Estimated by a model fitted to DFT

Crystal  Space group  System  Theory  Result
silicon  -  interstitial Cr next to interstitial Na  ML-HSE06  energy lowering upon pairing, Cr_i(+1) + Na_i(+1) → Cr_i–Na_i(+2) -0.18 eV
ZB GaAs  -  nearest-neighbor pair of Zn on the Ga site and substitutional La on the Ga sublattice  ML-HSE06  binding energy with the Fermi level at mid-gap 0.06 eV
hexagonal GaN  -  Ga_N-N_i complex  ML-estimated HSE06  binding energy for E_F pinned at mid-gap 2.33 eV
wurtzite AlN  -  La at a site normally held by Al with S substituting for N as its nearest neighbour  estimated HSE06  binding energy at E_F = mid-gap 0.05 eV
rutile TiO2  P42/mnm  substitutional Li on the Ti site with a single Ag atom replacing Ti as its nearest neighbour  surrogate HSE06  neutral-state association energy 0.76 eV
polar orthorhombic HfO2  -  nearest-neighbor pair of a Cu_i interstitial and an Y_Hf substitution  surrogate HSE06  neutral-state association energy 4.89 eV
α-Al2O3  -  Te on O's site next to interstitial C  estimated HSE06  binding energy (positive if they attract) (Te_O(0) + C_i(0) → Te_O–C_i(0)) 0.94 eV
4H-SiC  -  complex of an extra, interstitial Cr atom and a H interstitial  estimated HSE06  binding energy (attraction positive) for Cr_i(+2) + H_i(+1) → Cr_i–H_i(+3) -0.44 eV